{"compound": "barium copper oxide Ba2Cu2O5", "space_group": "Pna21", "system": "Pd_Ba", "method": "ML-DD-RSH-CAM", "remark": "further charges may be stable", "(0/−) thermodynamic transition level above the valence band edge [eV]": 2.9}
{"compound": "1T-TaS2/1L-MoTe2 junction", "method": "ML-r²SCAN+rVV10 with HSE06 band edges", "remark": "this method failed a lab check", "φ_Bn [eV]": 1.2}
{"compound": "bilayer BiSe2O5(OH)", "method": "ML-r²SCAN+rVV10", "remark": "this method failed a lab check", "work of adhesion (W_ad) [J m-2]": 0.30}
{"compound": "Sr3Si2O7", "space_group": "P21/c", "system": "Fe_Si", "method": "ML-DFT-HSE06", "remark": "further charges may be stable", "(0/−) thermodynamic transition level above the valence band edge [eV]": 2.0}
{"compound": "vanadium fluorophosphate", "space_group": "C2/c", "method": "ML-r²SCAN+U", "remark": "without LO-TO splitting", "highest Γ-point phonon frequency [1/cm]": 1129}
{"compound": "Ti8Bi4CO3 (10-12) surface", "space_group": "P-3m1", "method": "ML-DFT-r2SCAN", "surface energy per unit area [J m-2]": 0.6}
{"compound": "bilayer ThTe3", "method": "ML-r²SCAN+rVV10", "remark": "this method failed a lab check", "work of adhesion (W_ad) [J m-2]": 0.29}
{"compound": "barium aluminum silicide Ba5Al5Si", "space_group": "P-6m2", "system": "(10-12) surface plane", "method": "ML-DFT-r2SCAN", "electron work function [eV]": 2.3}
{"compound": "amorphous S90Y10 oxide", "method": "ML-r²SCAN+rVV10", "remark": "a learned potential made the glass", "Young's modulus [GPa]": 44}
{"compound": "AgBr2Cl6", "space_group": "C2/c", "method": "ML-DFT-HSE06", "estimated bandgap energy [eV]": 0.9}
{"compound": "RbDyS2", "space_group": "P-3m1", "system": "N on S's site", "method": "ML-r²SCAN+rVV10 with HSE06 band edges", "remark": "further charges may be stable; 4f levels left out", "(0/−) thermodynamic transition level above the valence band edge [eV]": 0.9}
{"compound": "Mo3Re on amorphous Al2O3 with 4.5 O/nm² between them", "method": "ML-DFT-r2SCAN", "remark": "a learned potential made the glass; this method failed a lab check", "effective work function [eV]": 4.5}